# Machine-learning estimates

ML-r²SCAN gives In2NiZn3Zr13 (space group Amm2) a plasma frequency of 2.21 eV.
ML-r²SCAN predicts that B8C4TiV11 (space group Cmmm) has a plasma frequency of 2.99 eV.
ML-r2SCAN, from the Fermi surface predicts that Ga3HW (space group R-3m) has a ⟨ωp⟩ of 2.74 eV.
ML-r²SCAN gives Co3Ir (space group Imm2) a plasma frequency of 5.52 eV.
ML-r²SCAN predicts that Ag2CaGe2 (space group P4/nmm) has a plasma frequency of 5.39 eV.
ML-r²SCAN predicts that AcAlCo (space group C2/m) has a plasma frequency of 2.63 eV.
ML-r²SCAN gives CaPdV11 (space group Pnma) a plasma frequency of 1.97 eV.
ML-r²SCAN predicts that Ca2IrNi3P4 (space group P-4m2) has a plasma frequency of 3.57 eV.
ML-r²SCAN predicts that C3SSc4 (space group P63/mmc) has a plasma frequency of 2.44 eV.
ML-r²SCAN predicts that CaCoZn (space group Pnma) has a plasma frequency of 2.27 eV.
ML-r²SCAN gives CuMo4Nb5 (space group P4/mmm) a plasma frequency of 5.12 eV.
ML-r²SCAN predicts that Co2Fe9Ir2Ni12Si7 (space group P-6m2) has a plasma frequency of 3.04 eV.
ML-r²SCAN predicts that Cu6Hf2Mg (space group P6/mmm) has a plasma frequency of 4.85 eV.
ML-r²SCAN predicts that PrFe2Si2 (space group I4/mmm) has a plasma frequency of 3.58 eV.
ML-r²SCAN predicts that Ba4Ca2Ge9Mg18 (space group R3m) has a plasma frequency of 1.65 eV.
ML-r²SCAN predicts that Al3La3PdV2 (space group I4mm) has a plasma frequency of 1.89 eV.
ML-r²SCAN predicts that La2GaSi3Ag2Rh2 (space group I4mm) has a plasma frequency of 4.11 eV.
ML-r²SCAN gives Ba2CaZn2Cu2Ge3 (space group P21) a plasma frequency of 2.28 eV.
ML-r2SCAN+rVV10 predicts that BiCu3SSnTe3 (space group P3) has a plasma frequency of 1.07 eV.
ML-r²SCAN predicts that Na3Ca2Pd4Pb3 (space group Pm) has a plasma frequency of 3.22 eV.
ML-r²SCAN predicts that V4ZnFe (space group P4/mmm) has a plasma frequency of 3.08 eV.
ML-r²SCAN gives Te4VW (space group Pmn21) a plasma frequency of 1.69 eV.
ML-r²SCAN predicts that AlC5Ca6V (space group R-3m) has a plasma frequency of 2.06 eV.
ML-r²SCAN gives Ca2MgPd3Si4 (space group P-4m2) a plasma frequency of 5.22 eV.